Predictions of a model fitted to DFT for materials that may not exist (not first-principles results):

* tetragonal SnO2(100) on a cubic TiN(100) substrate: ML-r2SCAN+rVV10 (remark: this method failed a lab check) work of separation 2.07 J/m²
* orthorhombic HfSi(210) on a cubic ZrC(100) substrate: ML-r2SCAN+rVV10 (remark: this method failed a lab check) work of separation 2.33 J/m²
* rhombohedral KErS2(10-14) on a rhombohedral InSe(0001) substrate: ML-r2SCAN+rVV10 (remark: this method failed a lab check) work of separation 0.29 J/m²
* R-3c LaAlO3(11-20) on I-42d CuBSe2(110): ML-r2SCAN+rVV10 (remark: this method failed a lab check) work of separation 1.17 J/m²
* cubic Li2Te(110) on a hexagonal LaZn5(11-21) substrate: ML-r2SCAN+rVV10 (remark: this method failed a lab check) work of separation 0.90 J/m²
* tetragonal Ca2ZnN2(110) on a monoclinic ScAl3N4(010) [wurtzite (11-20)] substrate: ML-r2SCAN+rVV10 (remark: this method failed a lab check) work of separation 1.31 J/m²
* trigonal Sm2O2S(0001) on a GaSe(0001) [P-6m2] substrate: ML-r2SCAN+rVV10 (remark: this method failed a lab check) work of separation 0.32 J/m²
* hexagonal PtSb(10-10) on a rhombohedral PtCoO2(01-12) substrate: ML-r2SCAN+rVV10 (remark: this method failed a lab check) work of separation 1.19 J/m²
* orthorhombic GeF2(011) on a cubic PbSe(100) substrate: ML-r2SCAN+rVV10 (remark: this method failed a lab check) work of separation 0.31 J/m²
* cubic ScAs(100) on a monoclinic AlNbO4(001) substrate: ML-r2SCAN+rVV10 (remark: this method failed a lab check) work of separation 0.65 J/m²
* monoclinic HgCdO2(100) on a tetragonal BaHCl(001) substrate: ML-r2SCAN+rVV10 (remark: this method failed a lab check) work of separation 0.47 J/m²
* cubic LaMg3(100) on a hexagonal Nb3Te4(11-20) substrate: ML-r2SCAN+rVV10 (remark: this method failed a lab check) work of separation 1.47 J/m²
* Pnma PtSi(101) on P-6m2 GaSe(0001): ML-r2SCAN+rVV10 (remark: this method failed a lab check) work of separation 0.45 J/m²
* hexagonal Pm(0001) on a tetragonal InGaSb2(112) [zincblende (110)] substrate, lattice match 3: ML-r2SCAN+rVV10 (remark: this method failed a lab check) work of separation 2.04 J/m²
* P63/mcm Sc5Si3(0001) on Pm-3n W(100): ML-r2SCAN+rVV10 (remark: this method failed a lab check) work of separation 4.45 J/m²
* hexagonal Ru(0001) on a monoclinic Bi2O3(010) substrate: ML-r2SCAN+rVV10 (remark: this method failed a lab check) work of separation 1.23 J/m²
* monoclinic Ni3Sn4(100) on a cubic BaSnO3(100) substrate: ML-r2SCAN+rVV10 (remark: this method failed a lab check) work of separation 2.02 J/m²
* tetragonal CoSn2(110) on a cubic Si(100) substrate: ML-r2SCAN+rVV10 (remark: this method failed a lab check) work of separation 1.98 J/m²
* Pnma IrSi(010) on P63mc BeO(11-20): ML-r2SCAN+rVV10 (remark: this method failed a lab check) work of separation 0.79 J/m²
* P63/mmc Ti2AlN(0001) on Fm-3m NdSe(100): ML-r2SCAN+rVV10 (remark: this method failed a lab check) work of separation 2.13 J/m²
* tetragonal YSi2(001) on a tetragonal CuAlTe2(110) substrate: ML-r2SCAN+rVV10 (remark: this method failed a lab check) work of separation 0.75 J/m²
* Pa-3 MgSe2(110) on Fd-3m C(111), fit 3: ML-r2SCAN+rVV10 (remark: this method failed a lab check) work of separation 2.22 J/m²
* orthorhombic LaGaO3(100) on an orthorhombic GeAsSe(001) substrate: ML-r2SCAN+rVV10 (remark: this method failed a lab check) work of separation 0.44 J/m²
* rhombohedral ScBO3(10-11) on a rhombohedral KDyS2(10-14) substrate: ML-r2SCAN+rVV10 (remark: this method failed a lab check) work of separation 0.89 J/m²
* tetragonal SnF4(001) on a hexagonal CuScO2(11-20) substrate: ML-r2SCAN+rVV10 (remark: this method failed a lab check) work of separation 0.83 J/m²
* orthorhombic BaCl2(001) on a rhombohedral RbDyS2(0001) substrate: ML-r2SCAN+rVV10 (remark: this method failed a lab check) work of separation 0.51 J/m²
* cubic ZnGa2O4(111) on a hexagonal Ti3SiC2(0001) substrate: ML-r2SCAN+rVV10 (remark: this method failed a lab check) work of separation 4.03 J/m²
* cubic CdSe(110) on a hexagonal Si3N4(10-10) substrate: ML-r2SCAN+rVV10 (remark: this method failed a lab check) work of separation 1.10 J/m²
* cubic Rh(111) on a tetragonal K2UO4(001) substrate: ML-r2SCAN+rVV10 (remark: this method failed a lab check) work of separation 0.62 J/m²
* Imma Zn2SnO4(011) [spinel (111)] on P4/nmm NaMgAs(001), fit 2: ML-r2SCAN+rVV10 (remark: this method failed a lab check) work of separation 1.29 J/m²
* cubic RbH(100) on a monoclinic TaON(11-1) substrate: ML-r2SCAN+rVV10 (remark: this method failed a lab check) work of separation 0.47 J/m²
* cubic BaO(100) on a cubic Mg3NF3(100) substrate, lattice match 2: ML-r2SCAN+rVV10 (remark: this method failed a lab check) work of separation 1.10 J/m²